Rough figures, taken from calculations and perturbed at random

Formula & Space group & System & Functional & Remark & Result \\
\hline
baddeleyite (ZrO2) & - & Ge on Zr's site next to N on O's site & approximate HSE06 & Ge_Zr–N_O(+5) has rearranged away from the named sites & binding energy (positive if they attract) (Ge_Zr(0) + N_O(+5) → Ge_Zr–N_O(+5)) 1.93 eV \\
polar orthorhombic HfO2 & Pca21 & O monovacancy with the H_i defect as its nearest neighbour & approximate HSE06 & - & energy lowering upon pairing, v_O(+2) + H_i(+1) → v_O–H_i(+3) -0.14 eV \\